This document contains no calculations or measurements, only machine-learned estimates of what each named method would give. Some random noise has been added.

Here the segregation energy (final minus initial energy as the dopant leaves the semiconductor interior for the best interface site) for an interstitial Ag atom where Cd meets Si(001) (remark: an idealized interface) is given by estimated r2SCAN meta-GGA as -2.8 eV.
At the estimated HSE06 hybrid DFT level, the binding energy (positive if they attract) (between neutral defects) for the V_P-C_i complex in 3C-gallium phosphide is about 4.86 eV.
In this work, the association energy (energy released on pairing) for neutral pair from neutral constituents for Zn on Ge's site next to interstitial Ru in zinc-blende SiGe (F-43m, an ordered alloy) at the estimated HSE06 hybrid DFT level is about 1.96 eV.
[estimated r2SCAN meta-GGA] The dopant segregation energy (best interface site relative to the semiconductor interior, negative if the interface is preferred) for the Ti interstitial sitting between the Pt3In (relaxed from COD 9009698) film and the Si(110) surface (remark: an idealized interface) is about -2.0 eV.
In estimated r2SCAN meta-GGA, the dopant segregation energy (best interface site relative to the semiconductor interior, negative if the interface is preferred) associated with the Au interstitial at the plane of contact between ZrH and Si(110) (remark: an idealized interface) is -3.3 eV.
With exchange and correlation described by estimated HSE06 hybrid DFT, the trapping energy (energy released when the neutral cluster binds one more neutral interstitial) for a single N interstitial added to the dopant-decorated vacancy Sn2V in diamond cubic silicon is 3.72 eV.
According to estimated r2SCAN meta-GGA, the dopant segregation energy for the Cu3Se2/Si(110) heterointerface hosting Zr at an interstitial site (remark: an idealized interface) equals about -3.84 eV.
Our estimated r2SCAN meta-GGA estimate of the relaxed film-substrate work of separation for the Al(111)/MoSi2(001) boundary decorated with 6.1e14 O atoms per square centimetre (remark: not checked against measurements) is 0.99 J/m2.
For the relaxed film-substrate work of separation of Au(111) on B-terminated TiB2(0001) with C at an areal density of 1.8 nm^-2 where the two meet (remark: not checked against measurements), estimated r2SCAN meta-GGA yields 1.8 J/m2.
Within the estimated r2SCAN meta-GGA approximation, the interfacial dopant segregation energy for a substitutional Sb atom where ZrH (relaxed from COD 1540981) meets Si(110) (remark: an idealized interface) takes the value about -0.95 eV.
The binding energy (positive if they attract) (between neutral defects) obtained with estimated HSE06 hybrid DFT for a pair made of a Co atom occupying an Y lattice site and a H atom occupying an O lattice site (CoY–HO) in cubic yttrium oxide (Ia-3) is about 0.69 eV.
The association energy (positive = bound) for neutral pair from neutral constituents for a B–Sc defect pair (B_i–Sc_Ge) in zinc-blende SiGe (ordered alloy), according to estimated HSE06 hybrid DFT, is 4.4 eV.
Applied to one Al atom in an interstitial position at an interface site in the a-TaYO4/Si(001) stack (remark: an idealized interface; a learned potential made the glass), estimated r2SCAN meta-GGA gives the solute segregation energy (energy with the dopant at its preferred interface site less that with it in the semiconductor) as -2.8 eV.
For a system consisting of a substitutional H impurity at the O site complexed with a substitutional Mo impurity at the Hf site in hafnium(IV) silicate (I41/amd, #141), the estimated HSE06 hybrid DFT pairing energy (neutral pair from neutral constituents, energy released on pairing) is 0.7 eV.
Estimated r2SCAN meta-GGA puts the segregation energy per atom (most stable interface position minus a position inside the semiconductor) for an interface between VN and Si(110) containing an interstitial H atom (remark: an idealized interface) at about -1.62 eV.
At the estimated r2SCAN meta-GGA level, the bulk-to-interface segregation energy for one O atom in an interstitial position at the plane of contact between Hf (hcp) and Si(001) (remark: an idealized interface) is -2.91 eV.
For substitutional Be at the junction of Y3Si5 and SiGe(110) (remark: an idealized interface), the segregation energy expected from estimated r2SCAN meta-GGA is about -1.31 eV.
Within estimated r2SCAN meta-GGA, the minimum segregation energy (interface minus semiconductor interior, at the most favourable site) for interstitial Pt sitting between the HfSn (relaxed from COD 2310242) film and the SiGe(110) surface (remark: an idealized interface) comes to -3.1 eV.
